Estimates from a network trained on simulations for materials that may not exist (not simulated directly):

* tetragonal Ba8SnTi7O24 (space group I4mm), paired Ti-on-Sn and Sn-on-Ti antisites, charge: 0: ML-r2SCAN antisite pair formation energy (nearby sites) -0.15 eV
* monoclinic VCu2PO7 (space group C2/c), paired Cu-on-P and P-on-Cu antisites, charge: 0: ML-r2SCAN antisite pair formation energy (nearby sites) 3.38 eV